Surrogate-model predictions for materials that may not exist (not simulated directly)

When Re on Mo's site in MoSe2 (space group P63/mmc) is calculated with ML-r2SCAN+rVV10 with HSE06 band edges (remark: further charges may be stable), the (+/0) level relative to the valence band maximum is 1.03 eV. When trigonal Nb4OSn (space group P-3m1) is calculated with ML-r2SCAN, the K0 is 182 GPa. We ran ML-r2SCAN+rVV10 on As41Te37Se22 glass (remark: a learned potential made the glass) and found that its formation energy per atom is 0.07 eV/atom. When the a-HfO2–Ta3Ir interface, with 7 O/nm² at the interface is calculated with ML-r2SCAN (remark: a learned potential made the glass; this method failed a lab check), the EWF is 4.09 eV. We ran ML-r2SCAN+rVV10 with HSE06 band edges on the Ni(100) [Fm-3m]/B2O3(01-11) [P3121] interface (remark: this method failed a lab check) and found that its Schottky barrier Φn is 3.17 eV. We ran ML-r2SCAN on (GeO2)0.7(TiO2)0.3 glass (remark: a learned potential made the glass) and found that its low-frequency dielectric constant is 8.5. We ran ML-r2SCAN on Ba3Al8Sb2Se2O16 (space group C2221) and found that its estimated band gap is 3.36 eV. We ran ML-r2SCAN with HSE06 band edges on a nitrogen dopant on an oxygen site in rhombohedral CaSc2TiO6 (space group R3) (in the growth regime where the defect forms most readily) (remark: further charges may be stable) and found that its E_form (EF at midgap) is 1.77 eV. We ran ML-r2SCAN+rVV10 on (In2O3)0.527(WO3)0.473 glass (remark: a learned potential made the glass) and found that its material density is 6.86 g/cm3. We ran an ML model of the study of adsorption in HSE06 (starting from r2SCAN's structures) on a tetragonal Ti4Ga5Sn(201) slab (space group P4/m) and found that its HSE06 adsorption energy of H is -0.63 eV. When amorphous Si68Sb32 oxide is calculated with ML-r2SCAN+rVV10 (remark: a learned potential made the glass), the material density is 3.31 g/cm3. When an Al(100) [Fm-3m]/FeS2(100) [Pa-3] stack is calculated with ML-r2SCAN+rVV10 (remark: this method failed a lab check), the work of separation W_sep is 1.57 J/m².